Estimated by a model fitted to DFT

A nearest-neighbor pair of an extra, interstitial Cu atom and an Ag_Hf substitution in monoclinic HfO2 was studied in estimated HSE06 (remark: shallow levels aren't counted), where its ε(-1/-2) above the valence band maximum equals 3.34 eV.

Bi at a site normally held by C paired with Pt occupying one Si site at nearest-neighbour distance in 4H-SiC was studied in surrogate HSE06 (remark: shallow levels aren't counted), where its ε(+1/0) referenced to the valence band edge equals 1.1 eV.